compound; symmetry; method; average lattice thermal conductivity κ_L at 300 K without isotope scattering (Boltzmann transport equation, r2SCAN) [W/(m·K)]
CdGaAsS; P2₁; ML-r2SCAN meta-GGA; 9.1
LaTh₂Sb₃Te; Cc; ML-r2SCAN meta-GGA; 2.99